About these data: all values are estimated by a machine-learned model of the named method and are neither calculated nor measured. Some random noise has been added.

With exchange and correlation described by ML-hybrid DFT (HSE06), the defect-pair binding energy for Cl substituting for Se next to the O-on-Se substitution in 1L-MoSe₂ (remark: all defects neutral) is 1.4 eV.
The entry for Fe on Ge's site next to Y on Si's site in zinc-blende SiGe (F-43m, an ordered alloy) records the ML-hybrid DFT (HSE06) E_bind (isolated defects minus complex) for neutral defects as 2.01 eV.
For the binding energy (positive if they attract) (between neutral defects) for a substitutional Sn impurity paired with the vanadium interstitial in diamond cubic silicon, the ML-hybrid DFT (HSE06) value is 0.46 eV.
The ML-hybrid DFT (HSE06) data give the binding energy E_b (> 0 is attractive) for neutral pair from neutral constituents for Si replacing S next to C replacing Zn (Si_S–C_Zn) in cubic zinc sulfide as 5.1 eV.
Within ML-hybrid DFT (HSE06), the binding energy (positive if they attract) (between neutral defects) for the Fe–H complex (Fe_{i}–H_{Ge}) in zinc-blende Si0.5Ge0.5 (F-43m, modeled as an ordered alloy) comes to 3.1 eV.
Note that the ML-hybrid DFT (HSE06) binding energy (neutral defects, positive means attraction) for Hf on Ge's site next to interstitial Ag in diamond-cubic Ge (Fd-3m) is about 2.22 eV.
Result for a single Ni interstitial at the Si(001) face beneath a layer of a-Ga₀.₇La₀.₃O₁.₅ (remark: an idealized interface; a learned potential made the glass), ML-DFT (r2SCAN) level, segregation energy per atom (most stable interface position minus a position inside the semiconductor): -0.1 eV.
With ML-hybrid DFT (HSE06), the complex binding energy (neutral defects, isolated defects minus complex) for the complex formed by a platinum interstitial defect and a silver interstitial defect in A-lanthanum oxide is 1.99 eV.
Entry for K(110) bonded to molybdenum disilicide-structured WSi₂(001) with O at an areal density of 11.4 nm^-2 in between (remark: not checked against measurements): ML-DFT (r2SCAN) relaxed work of separation (cost per unit area of detaching the film, with the impurity on the more favourable face) = about 2.2 J/m^2.
Using ML-hybrid DFT (HSE06), we find that the sequential binding energy (energy with which the preformed neutral cluster holds one further neutral interstitial) for the Sb2V complex in Si-I with the Fe_i defect attached is 2.9 eV.
The value we adopt for the ML-DFT (r2SCAN) segregation energy (minimum dopant energy over interface sites minus its energy within the semiconductor) of the Lu/Si(001) heterointerface hosting interstitial Na (remark: an idealized interface) is about -1.3 eV.
What does ML-hybrid DFT (HSE06) give for the pairing energy (energy released on pairing) for neutral pair from neutral constituents of a Sc–Au defect pair (Sc_Si–Au_Ge) in zinc-blende Si0.5Ge0.5 (ordered alloy)? 1.3 eV.
Going by ML-hybrid DFT (HSE06), the E_bind (> 0 is attractive) for neutral pair from neutral constituents for a nearest-neighbor Cu_{Ti}–V_{Ti} pair in rutile (titanium(IV) oxide) should be -0.6 eV.
ML-DFT (r2SCAN) predicts the interfacial segregation energy (energy at the preferred interface site, taking the semiconductor interior as zero) for TiPt₈ on Si(110) with P at a site normally held by Si at the interface (remark: an idealized interface) to be -0.6 eV.
